Neural-network predictions for real and hypothetical materials (not simulated directly)

Calculations on the W(110)/Ta3N5(110) (pseudobrookite type) interface with ML-r²SCAN+rVV10 (remark: this method failed a lab check) yield a reversible work per unit area to separate the interface into two free surfaces of 2.68 J/m².
With ML-r2SCAN, we obtain for the (110) surface of BeB2S4 in P42/m a γ_surf of 0.16 J/m².
Calculations on CsAgBe2F6 in Immm with ML-r2SCAN yield a formation energy per atom of -2.99 eV per atom.
Calculations on an oxygen vacancy defect (VO) in tetragonal AgMg2GaO4 in #121 with ML-r²SCAN with HSE06 band edges (remark: further charges may be stable) yield a (0/1-) acceptor level above the valence band of 2.96 eV.
Calculations on Ba and Zr on each other's sites in BaZrO3 in Pnma (charge: 0) with ML-r2SCAN yield an antisite pair formation energy (nearby sites) of 5.68 eV.
Calculations on orthorhombic Re2RhCr in #65 with ML-r2SCAN yield a K_0 of 295 GPa.
With ML-r2SCAN, we obtain for amorphous La74Si26 oxynitride with 15% N (remark: a learned potential made the glass) a static k value of 22.0.
With ML-HSE06, we obtain for Ag8TePt3Cl24 in C2/m a predicted E_gap of 1.27 eV.
With ML-r2SCAN, we obtain for monoclinic Y2IrGeSi in #12 a formation energy per atom of -1.06 eV per atom.
Calculations on cubic Sc4C3(110)/cubic BAs(110) with ML-r²SCAN+rVV10 with HSE06 band edges yield a band offset VBM(film) − VBM(substrate) of 0.55 eV.
With ML-r²SCAN+rVV10, we obtain for melt-quenched amorphous Se21Te79 (remark: a learned potential made the glass) an E of 18.1 GPa.
Calculations on monoclinic Pd2Pt3In2 in #12 with ML-r²SCAN, quasi-harmonic to first order yield an average linear CTE at 300 K (r2SCAN) of 12.5 ppm/°C.
Calculations on orthorhombic Hf8SnPb7Se24 in #62 with ML-r2SCAN yield a valence-band hole effective mass of 1.46 m0.
Calculations on a (110)-oriented triclinic NiV2O6 surface (from the bulk band edges) with ML-HSE06 yield an ionization potential of 9.12 eV.
With ML-HSE06, we obtain for Sr2CoTiO6 in P21/c an ion-clamped dielectric constant of 6.54.
Calculations on monoclinic Ba4Zr2V2Mo2RuO17 in #8 with ML-r²SCAN+U+rVV10 yield a K_0 of 176 GPa.